Source of all values: a machine-learned model estimating the named method's output, not calculations or measurements. Some random noise has been added.

Next is the Zr5Ge3/Si(111) interface with the W_i defect (remark: an idealized interface), where estimated DFT (r2SCAN) puts the segregation energy (final minus initial energy as the dopant leaves the semiconductor interior for the best interface site) at about -3.4 eV.
Property: segregation energy per dopant atom; system: an interface between RhGe and Si(001) containing one Cu atom in an interstitial position (remark: an idealized interface); estimated DFT (r2SCAN) value: -1.63 eV.
The short answer is that the estimated DFT (r2SCAN) interface segregation energy (referenced to the dopant inside the semiconductor, negative if the best interface site attracts it) for Ga on the Ge sublattice at the plane of contact between NiGe (MnP type) and Ge(001) (remark: an idealized interface) is -0.50 eV.
The table lists the estimated DFT (r2SCAN) interfacial segregation energy (energy at the preferred interface site, taking the semiconductor interior as zero) for interstitial Cr sitting between the RhO2 (relaxed from COD 1538934) film and the Si(110) surface (remark: an idealized interface) as -0.9 eV.
Estimated DFT (r2SCAN) predicts the segregation energy per atom (most stable interface position minus a position inside the semiconductor) for a single Cl interstitial located at the Si(110)/Yb boundary (remark: an idealized interface) to be -7.20 eV.
Going by estimated DFT (r2SCAN), the segregation energy (dopant energy at the best interface site minus that inside the semiconductor) for Se substituting for Ge at the boundary between Ge(111) and a film of ZrGe2 (remark: an idealized interface) should be -3.2 eV.
The bulk-to-interface transfer energy (dopant energy at the best interface site minus that in the semiconductor) for the Na interstitial at the ZrSi2/Ge(110) interface (remark: an idealized interface), according to estimated DFT (r2SCAN), is -1.0 eV.
Evaluating the dopant segregation energy (positive if the dopant prefers the semiconductor interior to every interface site) for a substitutional Be atom at the buried interface of ZrGe-covered Si(111) (remark: an idealized interface) with estimated DFT (r2SCAN) gives -2.5 eV.
In estimated DFT (r2SCAN), the solute segregation energy (energy with the dopant at its preferred interface site less that with it in the semiconductor) associated with an extra Ta atom between lattice sites at the buried interface of a-Si0.7Ge0.3O2-covered Si(001) (remark: an idealized interface; a learned potential made the glass) is about -1.2 eV.
